# Estimates from a network trained on simulations for possibly hypothetical materials (not calculations)

Y3Ge2Sb (0 0 1) [Pmmn] was studied in ML-r2SCAN+rVV10, where its E_surf equals 0.66 J/m2. Within ML-DFT-r2SCAN, an amorphous SiO2/HfO2 stack with an oxide layer whose cations are 50% lanthanum and 50% niobium (remark: a learned potential made the glass; this method failed a lab check; the HfO2 is largely crystalline) is found to have a ΔVth of -0.374 V. Within ML-DFT-r2SCAN, a stack with Te oxide between amorphous SiO2 and amorphous HfO2 (remark: a learned potential made the glass; this method failed a lab check; the HfO2 is largely crystalline) is found to have a ΔVth of -0.913 V. SrBiO2Cl [Cmcm] was studied in ML-DFT-r2SCAN, where its bulk modulus B0 equals 48.4 GPa. The (0 1 0) face of KLaHgTe3 (potassium lanthanum mercury telluride) [Cmcm] was studied in ML-r2SCAN+rVV10, where its VBM depth below vacuum equals 3.79 eV. Within ML-DFT-r2SCAN, Nb2V4Te3Br9 (0 0 1) [P-1] is found to have an E_surf of 0.03 J/m2. Mg2Ti2InGaCuSn [P1] was studied in ML-DFT-r2SCAN, where its formation energy per atom equals -0.25 eV atom⁻¹. an amorphous SiO2/HfO2 stack with an oxide layer whose cations are 75% terbium and 25% sodium was studied in ML-DFT-r2SCAN (remark: a learned potential made the glass; this method failed a lab check; the HfO2 is largely crystalline), where its ΔVth equals -0.822 V. La6B3Ir2Pd4Ru3 (1 1 1) [P4/mmm] was studied in ML-DFT-r2SCAN, where its vacuum work function equals 3.00 eV. Within ML-DFT-r2SCAN, the N_Sb–Sb_N double antisite in SbAsN2 [R3m] (charge: 0) is found to have a formation energy of a pair of neighbouring anti-site defects of 3.40 eV. a W5Si3(110)/La2BiO2(103) junction was studied in ML-r2SCAN+rVV10 (remark: this method failed a lab check), where its separation work equals 1.93 J/m2. Within ML-DFT-r2SCAN, amorphous SiO2/HfO2 with an oxide layer of 50% Ac and 50% In, at 10.9×10¹⁴ cations/cm² (remark: a learned potential made the glass; this method failed a lab check; the HfO2 is largely crystalline) is found to have a ΔVth of -0.459 V. Within ML-DFT-r2SCAN, SrTlAgRuO6 [Pc] is found to have a me* of 2.9 m_0. Within ML-r2SCAN+U, the (101) surface of Cu2AsO4 [C2/c] is found to have an E_surf of 0.51 J/m2. FeBi12Sb12P7Se48 [I-42d] was studied in ML-r2SCAN+rVV10, where its formation energy per atom equals -0.25 eV atom⁻¹. Li2ZrCd3HgCl14 [R3] was studied in ML-r2SCAN+rVV10, where its me* equals 2.01 m_0. Pb4Lu2O7 (lead lutetium oxide) [P21] (temperature: 300) was studied in ML-DFT-r2SCAN, where its average LTC at 300 K excluding isotope scattering, from r2SCAN Boltzmann transport calculations equals 1.48 W/m-K. Within ML-DFT-r2SCAN, the (111) surface of Si2NiPt2Rh4 [C2/m] is found to have an E_surf of 2.09 J/m2. the CaSi/BAs(001) interface was studied in ML-DFT-r2SCAN, where its interface energy per unit area equals -0.25 J/m2. platinum containing dissolved mercury at 650 kelvin was studied in ML-DFT-r2SCAN, where its intergranular segregation free energy equals -0.33 eV. Zn interstitial migration in ZnGeN2 [Pna21] (ion charge: 2, path: the easiest) was studied in ML-r2SCAN on a learned potential's paths, where its migration energy barrier equals 0.22 eV. Within ML-DFT-HSE06, Tl2MoO4 [P-3m1] is found to have a total (electronic + ionic) dielectric constant of 16.4. Within ML-r2SCAN+U, BaSrCoPO6 [R3m] is found to have a me* of 8.1 m_0. Within ML-r2SCAN+rVV10 with HSE06 band edges, trigonal La2O3(0001)/monoclinic Ga2O3(100) is found to have a valence band offset of La2O3 with respect to Ga2O3 of 0.76 eV. Within ML-r2SCAN+rVV10 with HSE06 band edges, GeSb2Te4(0001) contacted by Pd(111) (remark: this method failed a lab check) is found to have an n-type SBH of 0.13 eV. KIn(BF4)2 (0001) [P-3] (from the bulk band edges) was studied in ML-DFT-r2SCAN, where its VBM depth below vacuum equals 6.74 eV. Within ML-r2SCAN with HSE06 band edges, the MoB/InGaP2(110) interface (remark: this method failed a lab check) is found to have an n-type SBH of 0.70 eV. KZnF3(100) contacted by hexagonal C(0001) was studied in ML-r2SCAN+rVV10 with HSE06 band edges (remark: this method failed a lab check), where its n-type SBH equals 3.16 eV. A dilute Ag impurity in Bi [Fm-3m] was studied in ML-DFT-r2SCAN, where its dissolution energy from the elemental solute equals 0.55 eV. intermetallic Pd6AuBi3 [C2/m] was studied in ML-DFT-PBEsol, where its room-temperature resistivity equals 30.7 μΩ cm. Within ML-r2SCAN with HSE06 band edges, the O(i) defect in CuInO3 (copper indium oxide) [R-3] (in the growth that favours it most) (remark: further charges may be stable) is found to have an E_form (EF at midgap) of 2.66 eV. Within ML-r2SCAN+rVV10 with HSE06 band edges, P21/m V2O5(001) on R-3m RbSmSe2(10-14) (remark: 4f levels left out) is found to have a valence band offset of V2O5 with respect to RbSmSe2 of -2.46 eV.